{"formula": "tetragonal BiCu3S4", "sg": "#121", "case": "neutral S vacancy, S-rich conditions", "xc": "ML-r²SCAN", "formation energy [eV]": 0.60}
{"formula": "orthorhombic CaTa2O4", "sg": "#57", "case": "neutral Ta vacancy, Ta-rich conditions", "xc": "ML-r²SCAN", "formation energy [eV]": 3.44}
{"formula": "Sr8Sc3Sn2Sb5", "sg": "Fddd", "case": "neutral Sb vacancy, Sb-rich", "xc": "ML-r²SCAN", "formation energy [eV]": 3.89}
{"formula": "Cr3P2", "sg": "Pnma", "case": "neutral P vacancy, P-rich", "xc": "ML-r²SCAN+rVV10", "formation energy [eV]": 2.89}
{"formula": "monoclinic K3Ca2BiO6", "sg": "#12", "case": "neutral K vacancy, K-rich conditions", "xc": "ML-r²SCAN", "formation energy [eV]": 4.10}
{"formula": "trigonal ThMg2N2", "sg": "#164", "case": "neutral N vacancy, N-rich conditions", "xc": "ML-r²SCAN", "formation energy [eV]": 4.01}
{"formula": "orthorhombic MgTa2O6 (magnesium ditantalate)", "sg": "#60", "case": "neutral O vacancy, O-rich conditions", "xc": "ML-r²SCAN", "formation energy [eV]": 6.50}
{"formula": "NaMgS2", "sg": "C2/m", "case": "neutral S vacancy, S-rich", "xc": "ML-r²SCAN+U", "formation energy [eV]": 0.64}
{"formula": "orthorhombic Y2Au9Zn3", "sg": "#21", "case": "neutral Zn vacancy, Zn-rich conditions", "xc": "ML-r²SCAN", "formation energy [eV]": 1.04}
{"formula": "orthorhombic Sc4Cr5WO24", "sg": "#35", "case": "neutral Cr vacancy, Cr-rich conditions", "xc": "ML-r²SCAN", "formation energy [eV]": 10.10}
{"formula": "cubic PtSbSe", "sg": "#198", "case": "neutral Sb vacancy, Sb-rich conditions", "xc": "ML-r²SCAN", "formation energy [eV]": 1.88}
{"formula": "cubic Co3CuC", "sg": "#221", "case": "neutral C vacancy, C-rich conditions", "xc": "ML-r²SCAN", "formation energy [eV]": 0.13}
{"formula": "monoclinic Na2ScBiTe4", "sg": "#15", "case": "neutral Te vacancy, Te-rich conditions", "xc": "ML-r²SCAN+rVV10", "formation energy [eV]": 2.45}
{"formula": "tetragonal TiGe", "sg": "#108", "case": "neutral Ge vacancy, Ge-rich conditions", "xc": "ML-r²SCAN", "formation energy [eV]": 1.56}
{"formula": "ScVZn2Cu4Ni7W2", "sg": "R3m", "case": "neutral Cu vacancy, Cu-rich", "xc": "ML-r²SCAN", "formation energy [eV]": 1.05}
{"formula": "monoclinic Gd2V2O2F3", "sg": "#12", "case": "neutral vanadium vacancy, V-rich conditions", "xc": "ML-r²SCAN", "formation energy [eV]": 0.67}